These calculated values have been blurred a little, so none is exact

With approximate HSE06, we obtain for Si on Hf's site next to Ta on Hf's site in HfO2 [Pca21] (remark: some electrons of Si_Hf–Ta_Hf(-6) may be the host's own; Si_Hf–Ta_Hf(-6) may not be converged; the host may rearrange around Si_Hf–Ta_Hf(-6); some electrons of Ta_Hf(-4) may be the host's own) a binding energy for Si_Hf(-2) + Ta_Hf(-4) → Si_Hf–Ta_Hf(-6) of -1.07 eV.
Calculations on substitutional Ge on the La site paired with Al occupying one La site at nearest-neighbour distance in hexagonal La2O3 with approximate HSE06 yield a +1/-1 charge-state transition energy above the VBM of 2.54 eV.
Calculations on a Mg atom occupying a Ga site paired with a Ga vacancy in zinc-blende GaAs with approximate HSE06 (remark: Mg_Ga–v_Ga can rearrange into a lower defect) yield a -2/-3 ionization level above the VBM of 1.06 eV.
Calculations on a nearest-neighbor pair of a V_Si vacancy and Mg substituting for Si in 4H-SiC [P63mc] with approximate HSE06 (remark: Mg_Si–v_Si(-4) may not be converged; Mg_Si–v_Si can rearrange into a lower defect; v_Si can rearrange into a lower defect) yield a binding energy (positive if they attract) (Mg_Si(-2) + v_Si(-2) → Mg_Si–v_Si(-4)) of -1.32 eV.